Surrogate-model predictions

formula & functional & remark & result \\
\hline
Cr5B3(112) grown on AuZn(100) & ML-predicted r²SCAN+rVV10 & - & interface separation energy 3.66 J m-2 \\
PrScO3(001) grown on LaCuOS(102) & ML-predicted r²SCAN+rVV10 & - & interface separation energy 1.19 J m-2 \\
La(001) on Ta2C(01−11) (anti-CdI2 structure) & ML-predicted r²SCAN+rVV10 & this method has passed no lab check, and failed one on pairs that react & work of interfacial separation per unit area 2.55 J m-2 \\
Co2FeAl(100) grown on TiTc(110) & ML-predicted r²SCAN+rVV10 & - & interface separation energy 4.56 J m-2 \\
Cr(111) grown on HfS2(0001) & ML-predicted r²SCAN+rVV10 & this method failed a lab check: work of separation & interface separation energy 1.52 J m-2 \\
MnBi(10-10) grown on ThSe(100) & ML-predicted r²SCAN+rVV10 & - & interface separation energy 1.13 J m-2 \\
Sr(111) coating on LaPO4(001) (monazite structure) & ML-predicted r²SCAN+rVV10 & this method failed a lab check: a work of adhesion's change between two substrates & work of interfacial separation per unit area 0.88 J m-2 \\
Ti3Al(0001) grown on LaMg(110) & ML-predicted r²SCAN+rVV10 & - & interface separation energy 2.53 J m-2 \\
Au(100) grown on Na(110) & ML-predicted r²SCAN+rVV10 & - & interface separation energy 1.8 J m-2 \\
TiAl3(101) grown on InSiTe3(0001) & ML-predicted r²SCAN+rVV10 & this method failed a lab check: work of separation & interface separation energy 1.35 J m-2 \\
P42/mmc PtS(001) on Fm-3m LiCl(100) & ML-predicted r²SCAN+rVV10 & - & interface separation energy 0.29 J m-2 \\
P63/mmc Ti(10-11) on Fm-3m Au(111) & ML-predicted r²SCAN+rVV10 & - & interface separation energy 4.21 J m-2 \\
ScPt(110) grown on Pd3S(110) & ML-predicted r²SCAN+rVV10 & - & interface separation energy 3.23 J m-2 \\
Tl(0001) coating on AlF3(10−10) (rhombohedral trifluoride structure) & ML-predicted r²SCAN+rVV10 & this method failed a lab check: a work of adhesion's change between two substrates & work of interfacial separation per unit area 0.26 J m-2 \\
Pm-3m BaSnO3(110) on F-43m BAs(110) & ML-predicted r²SCAN+rVV10 & - & interface separation energy 2.2 J m-2 \\
I4/m Ti5Se4(110) on P6/mmm HfB2(10-11) & ML-predicted r²SCAN+rVV10 & - & interface separation energy 1.55 J m-2 \\
AlTi4N3(0001) grown on trigonal SiO2(10-10) & ML-predicted r²SCAN+rVV10 & this method failed a lab check: work of separation & interface separation energy 3.76 J m-2 \\
Al(100) grown on MgGeO3(11-1) & ML-predicted r²SCAN+rVV10 & this method failed a lab check: work of separation & interface separation energy 1.46 J m-2 \\
In(110) grown on TiSi2(001) (Fddd) & ML-predicted r²SCAN+rVV10 & - & interface separation energy 1.57 J m-2 \\
NiAs(10-11) grown on Cu(110) & ML-predicted r²SCAN+rVV10 & - & interface separation energy 2.74 J m-2 \\
HfTe2(0001) grown on Sr(0001) & ML-predicted r²SCAN+rVV10 & - & interface separation energy 1.28 J m-2 \\
Sc5Ge3(0001) grown on ZrTe5(010) & ML-predicted r²SCAN+rVV10 & - & interface separation energy 1.87 J m-2 \\
Ti(10-11) grown on V(110) & ML-predicted r²SCAN+rVV10 & - & interface separation energy 4.55 J m-2 \\
NbAu2(11-20) grown on ScTe(10-10) & ML-predicted r²SCAN+rVV10 & - & interface separation energy 1.36 J m-2 \\